A fitted model's guesses (not calculations).

Crystal; Symmetry; System; Theory; Remark; Result
Pt6ZnGe5; P-62m, hexagonal; -; ML-r²SCAN; -; compression modulus 164 GPa
Fr2GeF6; P-3m1; -; ML-HSE06; -; estimated band gap 8.3 eV
Cu2ZnGeS4; Pmn2_1, orthorhombic; interchange of one Cu atom and one Zn atom, charge: 0; ML-r²SCAN; -; E_f (close antisite pair) 0.2 eV
Pd5CuIn2; P4/mmm; -; ML-r²SCAN; -; room-temperature resistivity 5 micro-ohm cm
Nb3Se3S; Cm, monoclinic; -; ML-r²SCAN+rVV10; without LO-TO splitting; maximum zone-center phonon frequency (no LO-TO splitting) 369 1/cm
Mg12Ti2RhAu6; P-43m; -; ML-r²SCAN; -; compression modulus 81 GPa
Ba(110) on N-ended TaN(11−21) (ε-TaN structure); -; -; ML-r²SCAN+rVV10; this method failed a lab check; W_sep 1.9 J/m^2
Tl3NbSe2Te2; Pbcn; -; ML-r²SCAN+rVV10; -; CBM effective mass 1.1 m_0
SiGe(110) with a Hf5Si3 overlayer; -; -; ML-r²SCAN with HSE06 band edges; this method failed a lab check; Schottky barrier to the conduction band 0.6 eV
PrBr3; P6_3/m, hexagonal; -; ML-r²SCAN and r²SCAN+rVV10; -; ε∞ 4.2
C4H8ClN5; P-1; -; ML-r²SCAN+rVV10; -; estimated band gap 3.6 eV
bcc Mo; -; dilute Ir dopant; ML-r²SCAN; -; solution energy relative to the elemental solute 0.3 eV